Neural-network predictions (not first-principles results)

Crystal  Space group  Functional  Incompressibility [GPa]
Mg<sub>2</sub>MnCoRh<sub>4</sub>  P3m1, No. 156  ML-DFT (r2SCAN)  161